ML estimates for real and hypothetical materials (not calculations)

Within ML-r2SCAN+U, a cubic potassium hexafluoromanganate(100) slab (from the bulk band edges) is found to have an ionization potential of 7.79 eV.
Within ML-r²SCAN, the (110) surface of PdInTaO6 [P42nm] (from the bulk band edges) is found to have an ionization potential of 7.50 eV.
Within ML-r²SCAN, the (101) surface of P2O5 (diphosphorus pentoxide) [P41212] (from the bulk band edges) is found to have an ionization potential of 9.72 eV.
a CaMg5Zr2Pt2O14(101) slab [C222] (from the bulk band edges) was studied in ML-r²SCAN, where its ionization potential equals 5.56 eV.
Within ML-HSE06, an AgHg2GaS4(101) slab [I-42m] (from the bulk band edges) is found to have an ionization potential of 6.35 eV.
Within ML-HSE06, the (100) surface of Ba6SiSn3Ge3O20 [Fm-3m] (from the bulk band edges) is found to have an ionization potential of 5.76 eV.
Within ML-r2SCAN+rVV10, a Sn3MoO6(010) slab [C2/c] (from the bulk band edges) is found to have an ionization potential of 5.43 eV.
a Li2PbTeO6(113) slab [C2] (from the bulk band edges) was studied in ML-r2SCAN+rVV10, where its ionization potential equals 7.76 eV.
Within ML-r²SCAN, a ZnNbO3Cl(001) slab [C2/m] (from the bulk band edges) is found to have an ionization potential of 7.79 eV.
Within ML-r²SCAN, a Cs2KInF6(111) slab [Fm-3m] (from the bulk band edges) is found to have an ionization potential of 6.29 eV.
The (10-13) surface of RbNaHo2O4 [P-6m2] (from the bulk band edges) was studied in ML-HSE06 (remark: 4f levels left out), where its ionization potential equals 4.73 eV.
The (001) surface of Tl7CrMo2O4F15 [P21] (from the bulk band edges) was studied in ML-HSE06, where its ionization potential equals 7.05 eV.
The (11-24) surface of YScIrO6 [P-31c] (from the bulk band edges) was studied in ML-HSE06, where its ionization potential equals 7.23 eV.
a MgZn2BeS4(102) slab [I-42m] (from the bulk band edges) was studied in ML-HSE06, where its ionization potential equals 6.93 eV.
The (01-1) surface of MoO(SO4) [P-1] (from the bulk band edges) was studied in ML-r2SCAN+U, where its ionization potential equals 6.25 eV.
Within ML-r2SCAN+rVV10, an InZrSbO6(110) slab [P42nm] (from the bulk band edges) is found to have an ionization potential of 7.94 eV.
Within ML-r²SCAN, a ZnGa2C2(110) slab [Pnnm] (from the bulk band edges) is found to have an ionization potential of 4.28 eV.
Within ML-HSE06, the (010) surface of Ca2As2O7 (calcium pyroarsenate) [P-1] (from the bulk band edges) is found to have an ionization potential of 8.59 eV.
Within ML-HSE06, the (001) surface of Sr3SbP [Pnma] (from the bulk band edges) is found to have an ionization potential of 2.95 eV.
an Y2GaCrO6(11-3) slab [P21/c] (from the bulk band edges) was studied in ML-r2SCAN+U, where its ionization potential equals 5.96 eV.
The (10-14) surface of TlScS2 [R-3m] (from the bulk band edges) was studied in ML-r2SCAN+rVV10, where its ionization potential equals 4.41 eV.
an ordered Cd0.25Mg0.75Te(100) slab [P-43m] (from the bulk band edges) was studied in ML-HSE06, where its ionization potential equals 7.14 eV.
a Ba3MgRuO6(01-12) slab [R-3c] (from the bulk band edges) was studied in ML-HSE06, where its ionization potential equals 3.08 eV.
a BaZnNi2Hg2S6(100) slab [P42/mnm] (from the bulk band edges) was studied in ML-HSE06, where its ionization potential equals 6.11 eV.